Estimates, from a fitted model

For each compound: ML-estimated relative permittivity; ML-estimated band gap [eV]; ML-estimated thermal conductivity [W/(m K)]
monoclinic CeMgO8Ta2 (P2/c, No. 13) = 21, 3.12, 2.87
B6Mg4O13 = 6.5, 7.88, 13.9
Al2Cl2I3TaTe4 = 9, 1.20, 0.73
Ce0.88La0.12O1.925 = 24, 3.20, 7.6
AsCdGaNa4Sb2 = 16, 0.80, 0.95
NiO18Sr2V6 = 11, 1.76, 1.97
C3ErK3O9 = 6.9, 6.22, 1.48
O8Sb2Sr3 = 15, 4.03, 2.16
TbTi0.96Mn0.04TaO6 = 32, 3.16, 2.23
Co3O10Sr4Yb = 16, 1.41, 2.59
MgZrTa1.96Nb0.04O8 = 25, 4.56, 2.63
orthorhombic La0.4Ca0.6MnO3 (Pnma, No. 62) = 30, 1.48, 3.26
O15Sb4Sr5 = 16, 4.27, 2.42
Al5As5Cs6Sb2 = 12, 1.24, 1.26
Al0.7In0.3N (P63mc) = 10, 3.65, 20.2
monoclinic Nb3O9Sb (P2_1/m, No. 11) = 69, 2.96, 1.60